Properties predicted by machine learning for materials that may not exist:

ML-r²SCAN predicts that Ba$_{13}$Ca$_{2}$FeCo$_{9}$ [Cmmm] has a DOS at E$_{F}$ with SOC of 0.60 per eV per atom. ML-r2SCAN+rVV10 and r2SCAN gives Li2CdGeTe4 [I-4] a hole-polaron binding energy E$_{b}$ of 15 meV.